A fitted model's guesses for possibly hypothetical materials (not simulated directly).

According to ML-r2SCAN+rVV10, As2S3(010) grown on CaMoO4(001) (remark: this method failed a lab check) has a work of separation of 0.32 J/m². At the ML-r2SCAN+rVV10 level, Cd(10-10) grown on BP(110) (remark: this method failed a lab check) shows a work of separation of 1.26 J/m². At the ML-r2SCAN+rVV10 level, Nd(0001) grown on bcc W(110) (remark: this method failed a lab check) shows a work of separation of 3.35 J/m². According to ML-r2SCAN+rVV10, P63/mmc Os(10-10) on Fm-3m Co2MnSn(110) (remark: this method failed a lab check) has a work of separation of 5.03 J/m². According to ML-r2SCAN+rVV10, ScS(100) grown on Ti2GaN(0001) (remark: this method failed a lab check) has a work of separation of 2.46 J/m². According to ML-r2SCAN+rVV10, P63mc InN(10-10) on P63/mmc NbSe2(0001) (remark: this method failed a lab check) has a work of separation of 0.68 J/m². At the ML-r2SCAN+rVV10 level, NbAs(001) grown on NiSb(10-10) (remark: this method failed a lab check) shows a work of separation of 2.85 J/m². According to ML-r2SCAN+rVV10, Ba3P2O8(0001) grown on HfS2(0001) (remark: this method failed a lab check) has a work of separation of 0.27 J/m².